formula  space group  functional  enthalpy of formation [eV/atom]
C8H20Ga2O2  P-1  ML-r2SCAN+rVV10  -0.3
Sm4EuNi3C  Pmmm  ML-r2SCAN meta-GGA  -0.2
Ag4NiMo2As8O24  P1  ML-r2SCAN+U  -1.3
La17Sc7Al2Cu21Ge31  Cm  ML-r2SCAN meta-GGA  -0.7
Ba3Sr3Ga4Au4  P4/nmm  ML-r2SCAN meta-GGA  -0.6
Y2ZnAl3  R-3m  ML-r2SCAN meta-GGA  -0.5
Na2TiO3  C2/m  ML-r2SCAN meta-GGA  -2.7
Cs2K4Tm7Au7  Amm2  ML-r2SCAN meta-GGA  -0.5